Estimated by a model fitted to DFT

crystal  theory  remark  ideal work of separation [J/m2]
hexagonal Hf2S (10-12)/monoclinic ScTaO4 (11-1) interface  ML-estimated r2SCAN+rVV10  this method failed a lab check: work of separation  2.32
I41/amd YPO4(110) on P63/mmc InGaO3(0001)  ML-estimated r2SCAN+rVV10  -  0.78
cubic NbO (100)/body-centered tetragonal In (110) interface  ML-estimated r2SCAN+rVV10  -  2.32
AgMg (110)/PbO (001) interface  ML-estimated r2SCAN+rVV10  this method failed a lab check: a work of adhesion's change between two substrates  0.46
defect chalcopyrite ZnAl2Se4 (100)/Ruddlesden-Popper Ba2ZrS4 (001) interface  ML-estimated r2SCAN+rVV10  -  0.23
cubic FeNi3 (111)/cubic ScAl3 (111) interface  ML-estimated r2SCAN+rVV10  -  3.8
C15 YNi2 (110)/cubic SrMg (110) interface  ML-estimated r2SCAN+rVV10  -  2.17
Cmcm CaAg(111) on Pm-3m YPt3(110)  ML-estimated r2SCAN+rVV10  -  3.31